- tetragonal CuGaSnS4 in I-4: ML-r2SCAN electronic permittivity by r2SCAN 7.13
- AgScO2 in R-3m, Sr on Ag's site: an ML model of the study of a defect (r2SCAN, against HSE06's band edges) (remark: further charges may be stable) defect's formation energy in mid-gap, under the growth that favours it 2.64 eV
- orthorhombic ScOsB2 in Pnma, (010) surface: ML-r2SCAN work function 4.03 eV
- monoclinic LuCaO4 in P21/c: ML-r2SCAN bulk modulus 113 GPa
- tetragonal In2GaF5 in I4mm: ML-r2SCAN and r2SCAN+rVV10 static permittivity 22.2
- a-Ta14.9Nb13.7O71.4: ML-r2SCAN (remark: a learned potential made the glass) static dielectric constant 21.2
- triclinic Zr3ScCo4Si12 in P-1, (20-1) surface: ML-PBEsol surface energy 1.86 J/m²
- orthorhombic In2HfF11 in Ibam: ML-r2SCAN mean electron mass 16.2 electron masses
- cubic Cs4K2LuInCl12 in Fm-3m: ML-r2SCAN+rVV10 bulk modulus 20.9 GPa
- trigonal MgMn2P2 in P-3m1, (21-30) surface, from the bulk band edges: ML-HSE06 ionization potential 4.84 eV
- orthorhombic Ba2HgP2 in Cmc21: ML-r2SCAN+rVV10 bulk modulus 41.8 GPa
- a-ZrO2 with a Ti3Ba metal gate: ML-r2SCAN (remark: a learned potential made the glass; this method failed a lab check) effective work function 3.55 eV
- orthorhombic Zr3Mo2Pd in Cmmm: ML-r2SCAN energy of formation -0.24 eV per atom
- a-In22.6Sn11.3Al3.8O62.3: ML-r2SCAN+rVV10 (remark: a learned potential made the glass) Young's modulus 116 GPa
- a-HfO2 with a crystalline MoScC2 metal gate: ML-r2SCAN (remark: a learned potential made the glass; this method failed a lab check) effective work function 4.19 eV
- monoclinic TiCrBi7BO17 in P21/m, interchange of one B atom and one Ti atom, charge: 0: ML-r2SCAN energy to exchange two nearby atoms 0.96 eV